Surrogate-model predictions

[estimated r2SCAN+rVV10] orthorhombic zirconium digermanide (021) on cubic PrCd(100): work of separation (WoS) = 2.6 J/m^2
[estimated r2SCAN+rVV10] cubic niobium nitride (100) on cubic erbium arsenide (100): work of separation (WoS) = 1.5 J/m^2
[estimated r2SCAN+rVV10] cubic V3Ge(100) on rhombohedral aluminum fluoride (10-14) (remark: this method failed a lab check: work of separation): work of separation (WoS) = 1 J/m^2
[estimated r2SCAN+rVV10] P-3m1 Co2AlSi2(0001) on F-43m InSb(100) (remark: this method failed a lab check: work of separation): work of separation (WoS) = 1.1 J/m^2